{"formula": "Ga0.5Al0.5As/AlP interface (substrate: Al0.625Ga0.375P(001))", "xc": "ML-HSE06 + SOC", "remark": "this method failed a lab check", "VBO (Al0.5Ga0.5As − AlP) [eV]": 1.0}
{"formula": "NaAg3Cd2", "sg": "P-6", "xc": "ML-r2SCAN", "bulk elastic modulus [GPa]": 59}